C24H30S2Se4 in P-1, No. 2
functional: ML-r²SCAN+rVV10
electron effective mass: 2.69 electron masses

Cd2BaP2O8 in Pc, No. 7
functional: ML-r²SCAN+rVV10
electron effective mass: 0.50 electron masses